Within ML-r2SCAN, crystalline AlHf on amorphous HfO2 (remark: a learned potential made the glass) is found to have a work of separation with slabs frozen at the interface geometry of 3.2 J/m². Within ML-r2SCAN, crystalline Ti3ScC4 deposited on a-HfO2, with 4.5 interfacial O atoms per nm² (remark: a learned potential made the glass) is found to have a work of separation with slabs frozen at the interface geometry of 4.0 J/m². Within ML-r2SCAN, AlNb deposited on a-HfO2 (remark: a learned potential made the glass) is found to have a work of separation with slabs frozen at the interface geometry of 2.2 J/m². crystalline NbTiN2 deposited on a-HfO2 was studied in ML-r2SCAN (remark: a learned potential made the glass), where its work of separation with slabs frozen at the interface geometry equals 1.9 J/m². Pd3Zr on amorphous Al2O3 was studied in ML-r2SCAN (remark: a learned potential made the glass), where its work of separation with slabs frozen at the interface geometry equals 1.6 J/m². largely disordered Pb3Co deposited on a-ZrO2, with 7 interfacial O atoms per nm² was studied in ML-r2SCAN (remark: a learned potential made the glass), where its work of separation with slabs frozen at the interface geometry equals 2.3 J/m². Pt3Ru deposited on a-Al2O3, with 2 interfacial O atoms per nm² was studied in ML-r2SCAN (remark: a learned potential made the glass), where its work of separation with slabs frozen at the interface geometry equals 1.6 J/m². crystalline ScZrN2 on amorphous ZrO2 was studied in ML-r2SCAN (remark: a learned potential made the glass), where its work of separation with slabs frozen at the interface geometry equals 2.4 J/m². Within ML-r2SCAN, LaZn deposited on a-ZrO2 (remark: a learned potential made the glass) is found to have a work of separation with slabs frozen at the interface geometry of 3.4 J/m². Zr3W on amorphous Al2O3 with 2 O/nm² between them was studied in ML-r2SCAN (remark: a learned potential made the glass), where its work of separation with slabs frozen at the interface geometry equals 3.3 J/m². Within ML-r2SCAN, crystalline NbAl deposited on a-HfSiO4, with 2 interfacial O atoms per nm² (remark: a learned potential made the glass) is found to have a work of separation with slabs frozen at the interface geometry of 1.8 J/m². Within ML-r2SCAN, largely disordered HfNi deposited on a-ZrO2 (remark: a learned potential made the glass) is found to have a work of separation with slabs frozen at the interface geometry of 4.5 J/m². PtIr deposited on a-ZrO2, with 4.5 interfacial O atoms per nm² was studied in ML-r2SCAN (remark: a learned potential made the glass), where its work of separation with slabs frozen at the interface geometry equals 2.2 J/m². TlCd deposited on a-HfO2 was studied in ML-r2SCAN (remark: a learned potential made the glass), where its work of separation with slabs frozen at the interface geometry equals 0.4 J/m². Within ML-r2SCAN, WRe deposited on a-HfO2 (remark: a learned potential made the glass) is found to have a work of separation with slabs frozen at the interface geometry of 3.0 J/m². Within ML-r2SCAN, crystalline TiAlN2 on amorphous SiO2 (remark: a learned potential made the glass) is found to have a work of separation with slabs frozen at the interface geometry of 1.2 J/m². Ag3Cr deposited on a-HfO2 was studied in ML-r2SCAN (remark: a learned potential made the glass), where its work of separation with slabs frozen at the interface geometry equals 1.0 J/m². ZrW deposited on a-HfO2 was studied in ML-r2SCAN (remark: a learned potential made the glass), where its work of separation with slabs frozen at the interface geometry equals 3.4 J/m². Within ML-r2SCAN, GaTa deposited on a-ZrO2, with 4.5 interfacial O atoms per nm² (remark: a learned potential made the glass) is found to have a work of separation with slabs frozen at the interface geometry of 3.0 J/m². Within ML-r2SCAN, crystalline Ta3Al deposited on a-ZrO2, with 4.5 interfacial O atoms per nm² (remark: a learned potential made the glass) is found to have a work of separation with slabs frozen at the interface geometry of 3.4 J/m². Within ML-r2SCAN, Nb3Ru deposited on a-HfO2, with 4.5 interfacial O atoms per nm² (remark: a learned potential made the glass) is found to have a work of separation with slabs frozen at the interface geometry of 3.4 J/m². Within ML-r2SCAN, LaMg deposited on a-SiO2 (remark: a learned potential made the glass) is found to have a work of separation with slabs frozen at the interface geometry of 2.4 J/m². Within ML-r2SCAN, crystalline MoTa deposited on a-HfO2 (remark: a learned potential made the glass) is found to have a work of separation with slabs frozen at the interface geometry of 2.9 J/m². WRu deposited on a-Al2O3 was studied in ML-r2SCAN (remark: a learned potential made the glass), where its work of separation with slabs frozen at the interface geometry equals 2.0 J/m².